Estimates for ideal, clean interfaces

ML-r²SCAN+rVV10 run on Pm-3m ZrIr3(110) on Pmc21 AlGaN2(100) [wurtzite (11-20)] (remark: this method failed a lab check: work of separation) finished: separation work = 2.8 J m⁻²
ML-r²SCAN+rVV10 run on Mo5Ge3(101) on Pa(101) finished: separation work = 4.1 J m⁻²
ML-r²SCAN+rVV10 run on Rh(001) on Li2SiO3(100) (lithium metasilicate structure) (remark: this method failed a lab check: a work of adhesion's change between two substrates) finished: ideal work of separation (W_sep) = 0.8 J m⁻²
ML-r²SCAN+rVV10 run on Ge(110) on monoclinic Ga2O3(100) finished: separation work = 0.5 J m⁻²
ML-r²SCAN+rVV10 run on hexagonal C(0001) on SrSn(111) finished: separation work = 0.3 J m⁻²
ML-r²SCAN+rVV10 run on Fm-3m TaC(100) on I-42d AgAlS2(110) (remark: this method failed a lab check: work of separation) finished: separation work = 0.9 J m⁻²
ML-r²SCAN+rVV10 run on Co2FeSi(110) on CuGaSe2(101) (remark: this method failed a lab check: work of separation) finished: separation work = 1.6 J m⁻²
ML-r²SCAN+rVV10 run on Fm-3m TiC(100) on Im-3m Nb(100) finished: separation work = 3.8 J m⁻²
ML-r²SCAN+rVV10 run on TiTc(111) on NiSi2(111) finished: separation work = 4.7 J m⁻²
ML-r²SCAN+rVV10 run on LaMg(110) on PrOI(001) (remark: this method failed a lab check: work of separation) finished: separation work = 0.4 J m⁻²
ML-r²SCAN+rVV10 run on Pm-3m HfRu(110) on P-4m2 AlGaAs2(001) [zincblende (100)] (remark: this method failed a lab check: work of separation) finished: separation work = 2.2 J m⁻²
ML-r²SCAN+rVV10 run on Pm-3n Nb3Ge(110) on P-4m2 AlInAs2(100) [zincblende (110)] (remark: this method failed a lab check: work of separation) finished: separation work = 3.1 J m⁻²